La3Ru4Ga4 in Immm, neutral Ga vacancy, Ga-rich by ML-r²SCAN -> defect formation energy 2.13 eV
YPt$_{3}$ in Pm-3m, (110)-oriented surface by ML-PBEsol -> vacuum work function 4.41 eV
ZnSnO in P3m1 by ML-PBEsol -> bulk modulus B 59 GPa
Sr$_{2}$AgGe$_{2}$ in C2/m by ML-r²SCAN -> shear modulus μ 29.9 GPa
In0.8125Al0.1875As/Al0.4375Ga0.5625Sb on GaSb(001) by ML-HSE06 + spin-orbit coupling (remark: this method failed a lab check) -> valence band offset (In$_{0.8125}$Al$_{0.1875}$As relative to Al$_{0.4375}$Ga$_{0.5625}$Sb) -0.45 eV
Hf4C2AsS in P-6m2, (10-11) surface by ML-r2SCAN+D4 -> surface energy per unit area 2.07 J/m2
YCu$_{2}$Sn$_{2}$ in P4/nmm, (201)-oriented surface by ML-r²SCAN -> surface energy per unit area 0.94 J/m2
NiB on InGaP2(110) by ML-r2SCAN with HSE06 band edges (remark: this method failed a lab check) -> n-type barrier height 0.80 eV
Sn$_{6}$O$_{11}$(OH)$_{2}$ in C2/m by ML-r²SCAN -> static ε$_{r}$ 9.7
melt-quenched amorphous SiTe (atomic ratio Si:Te = 42:58) by ML-r2SCAN+rVV10 (remark: a learned potential made the glass) -> density 4.20 g/cm³
Ta$_{0.7}$La$_{0.3}$O$_{2.2}$ on top of InAs by ML-r2SCAN with hybrid band edges (remark: a learned potential made the glass; this method failed a lab check) -> CBO (Ta$_{0.7}$La$_{0.3}$O$_{2.2}$ relative to InAs) 2.96 eV
Rb3LuAs2O6 in Pna21 by ML-r²SCAN -> E$_{f}$ -2.15 eV/atom